ML-r2SCAN gives LaInBiBO6 [I-4m2] a mean lattice thermal conductivity with one isotope of each element at 300 K by the Boltzmann equation in r2SCAN of 2.34 W/(m K).
ML-r2SCAN predicts that orthorhombic MgAlON [No. 26] (temperature: 300 K) has an isotopically pure lattice thermal conductivity of 66 W/(m K).
ML-r2SCAN gives monoclinic magnesium zinc selenide (MgZn2Se3) [No. 9] a mean lattice thermal conductivity with one isotope of each element at 300 K by the Boltzmann equation in r2SCAN of 12.0 W/(m K).
ML-r2SCAN predicts that CaZnSe2 [Pnma] (temperature: 300) has a mean lattice thermal conductivity with one isotope of each element at 300 K by the Boltzmann equation in r2SCAN of 1.14 W/(m K).
ML-r2SCAN+U predicts that trigonal iron gallium iridium oxide (FeGaIrO6) [No. 163] (temperature: 300 K) has an isotopically pure lattice thermal conductivity of 6.5 W/(m K).
ML-r2SCAN gives RhTa2O6 [P21/c] (temperature: 300) a mean lattice thermal conductivity with one isotope of each element at 300 K by the Boltzmann equation in r2SCAN of 8.2 W/(m K).
ML-r2SCAN predicts that orthorhombic bismuth silver magnesium sulfide (BiAgMg4S6) [No. 70] (temperature: 300) has a mean lattice thermal conductivity with one isotope of each element at 300 K by the Boltzmann equation in r2SCAN of 1.59 W/(m K).
ML-r2SCAN predicts that BeGeAs2 [P-4m2] has a mean lattice thermal conductivity with one isotope of each element at 300 K by the Boltzmann equation in r2SCAN of 76 W/(m K).
ML-r2SCAN+rVV10 gives rhombohedral strontium zinc sulfide (Sr4ZnS5) [No. 160] a mean lattice thermal conductivity with one isotope of each element at 300 K by the Boltzmann equation in r2SCAN of 2.67 W/(m K).
ML-r2SCAN+rVV10 predicts that orthorhombic indium aluminum nitride (InAl2N3) [No. 33] has a mean lattice thermal conductivity with one isotope of each element at 300 K by the Boltzmann equation in r2SCAN of 54 W/(m K).
ML-r2SCAN+rVV10 predicts that orthorhombic Sr4S3Se [No. 47] (temperature: 300 K) has an isotopically pure lattice thermal conductivity of 9.0 W/(m K).
ML-r2SCAN gives monoclinic Co3P2PbAu6O21 [No. 5] (temperature: 300 K) an isotopically pure lattice thermal conductivity of 4.2 W/(m K).